Al<sub>0.125</sub>Ga<sub>0.875</sub>As<sub>0.375</sub>Sb<sub>0.625</sub>/Al<sub>0.4375</sub>Ga<sub>0.5625</sub>As<sub>0.25</sub>Sb<sub>0.75</sub> interface, coherently strained to (001)-oriented InP | ML-HSE06 with spin–orbit coupling | predicted band gap E<sub>g</sub> of Al<sub>0.125</sub>Ga<sub>0.875</sub>As<sub>0.375</sub>Sb<sub>0.625</sub>: 0.82 eV
GaN/In<sub>0.1875</sub>Al<sub>0.8125</sub>N interface, coherently strained to (10−10)-oriented HgO | ML-HSE06 with spin–orbit coupling | predicted band gap E<sub>g</sub> of GaN: 1.83 eV
In0.75Ga0.25As0.4375P0.5625/AlAs on GaAs(001) | ML-HSE06 with spin–orbit coupling | predicted band gap E<sub>g</sub> of In<sub>0.75</sub>Ga<sub>0.25</sub>As<sub>0.4375</sub>P<sub>0.5625</sub>: 1.09 eV
In<sub>0.625</sub>Ga<sub>0.375</sub>As<sub>0.0625</sub>P<sub>0.9375</sub>/Al<sub>0.375</sub>Ga<sub>0.625</sub>As interface, coherently strained to (001)-oriented GaAs | ML-HSE06 with spin–orbit coupling | predicted band gap E<sub>g</sub> of In<sub>0.625</sub>Ga<sub>0.375</sub>As<sub>0.0625</sub>P<sub>0.9375</sub>: 1.66 eV
In<sub>0.1875</sub>Al<sub>0.3125</sub>Ga<sub>0.5</sub>As/AlP interface, coherently strained to (001)-oriented In<sub>0.0125</sub>Al<sub>0.9875</sub>As | ML-HSE06 with spin–orbit coupling | predicted band gap E<sub>g</sub> of In<sub>0.1875</sub>Al<sub>0.3125</sub>Ga<sub>0.5</sub>As: 1.53 eV
In0.5625Ga0.4375As/In0.6875Ga0.3125As0.4375Sb0.5625 on GaSb(001) | ML-HSE06 with spin–orbit coupling | predicted band gap E<sub>g</sub> of In<sub>0.5625</sub>Ga<sub>0.4375</sub>As: 0.252 eV
Si<sub>0.03125</sub>Ge<sub>0.96875</sub>/Si<sub>0.1875</sub>Ge<sub>0.8125</sub> interface, coherently strained to (001)-oriented Si | ML-HSE06 with spin–orbit coupling | predicted band gap E<sub>g</sub> of Si<sub>0.03125</sub>Ge<sub>0.96875</sub>: 0.479 eV
Al<sub>0.75</sub>Ga<sub>0.25</sub>As/GaAs<sub>0.375</sub>P<sub>0.625</sub> interface, coherently strained to (001)-oriented GaAs | ML-HSE06 with spin–orbit coupling | predicted band gap E<sub>g</sub> of Al<sub>0.75</sub>Ga<sub>0.25</sub>As: 1.97 eV